Properties predicted by machine learning for known or invented materials (not simulated directly)

With ML-r²SCAN+rVV10, we obtain for KAl2CdTe2As3 [P2/c] a shear modulus G of 17.0 GPa.
With ML-DFT (r2SCAN), we obtain for V4Ta7ZrP12 [No. 119] a shear modulus G of 118 GPa.